compound; symmetry; system; method; remark; result
CsSi10Ge4H6; No. 103; -; ML-DFT-r2SCAN; -; static relative permittivity 9
KNdTe4; No. 125; -; ML-r²SCAN+rVV10; -; hole effective mass mp* 0.4 m0
Zn3Ge2Mo3W4; No. 115; (101) slab; ML-DFT-r2SCAN; -; γ_surf 2.4 J/m^2
RbLiZrN2O8; C2; -; ML-DFT-HSE06; -; optical permittivity ε_opt 2.5
SmIr2Co2; No. 139; (105) slab; ML-DFT-r2SCAN; -; electron work function 3.9 eV
FeBe2Al4; No. 160; -; ML-DFT-r2SCAN; -; B0 109 GPa
Ba8Cr3Fe4RhO20; P-1; -; ML-r²SCAN+U and HSE06; -; static relative permittivity 19
MgIn4P4Te; P3m1; -; ML-r²SCAN and r²SCAN+rVV10; -; optical permittivity ε_opt 9
orthorhombic SrCuO2; -; -; ML-GW (G0W0 from r²SCAN); -; estimated bandgap energy 2.4 eV
SrZnGa2MoF13; No. 2; -; ML-DFT-r2SCAN; without LO-TO splitting; maximum zone-center phonon frequency (no LO-TO splitting) 626 1/cm
junction between silver tantalate and Ba0.5Sr0.5HfO3, strained to PbZr0.75Sn0.25O3 (001); -; -; an ML model of a dielectric-dependent hybrid+SOC; this method failed a lab check; conduction band lineup (Ba0.5Sr0.5HfO3 measured from AgTaO3) 1.9 eV
3C-Ag(100) on a hexagonal manganese telluride (11-20) substrate; -; -; ML-r²SCAN+rVV10 with HSE06 band edges; this method failed a lab check; Schottky barrier height for electrons 0.6 eV
HfRu/β-Ga2O3(-201) interface; -; -; ML-r²SCAN with HSE06 band edges; this method failed a lab check; Schottky barrier height for electrons -0.2 eV
BaAl2O(YO3)2; No. 155; -; ML-DFT-r2SCAN; -; isotopically pure average lattice thermal conductivity at 300 K (r2SCAN, BTE) 1.9 W/(m·K)
molybdenum(110)/1L germanium selenide junction; -; -; ML-r²SCAN+rVV10 with HSE06 band edges; this method failed a lab check; Schottky barrier height for electrons 1.0 eV
junction between AgTa0.5Nb0.5O3 and KTa0.75Nb0.25O3, strained to NdScO3 (001); -; -; an ML model of a dielectric-dependent hybrid+SOC; this method failed a lab check; valence band lineup (AgTa0.5Nb0.5O3 measured from KTa0.75Nb0.25O3) 0.7 eV